Learned estimates of DFT results for materials that may not exist (not calculations).

| crystal | space group | theory | electron effective mass [m_e] |
|---|---|---|---|
| CuAg3Hg4Te4I4 | Pna2_1, No. 33 | ML-r2SCAN+rVV10 | 0.17 |
| Ca2AlVO5 | Ima2 | ML-r2SCAN | 2.1 |
| Cs2WCl2F4 | C2/m, No. 12 | ML-r2SCAN+U+rVV10 | 31 |
| In2CrTiF8 | P-1, No. 2 | ML-r2SCAN+U+rVV10 | 5 |
| KTlRb2I4 | P2/m | ML-r2SCAN+rVV10 | 0.5 |
| Rb3PO4 | Pmmn | ML-r2SCAN | 0.5 |
| NdLu3Ti4O14 | R32 | ML-r2SCAN | 3 |
| SrCu2PbSeS3 | P1, No. 1 | ML-r2SCAN+rVV10 | 0.4 |
| LaVClO6 | P-31c, No. 163 | ML-r2SCAN | 7 |
| Rb5Tc2O6 | C2/c | ML-HSE06 with spin-orbit coupling where it matters, over all directions | 15 |
| InGa2P3 | Cc, No. 9 | ML-r2SCAN | 0.18 |
| CaSr2MnF8 | Fm-3m, No. 225 | ML-r2SCAN+U | 0.6 |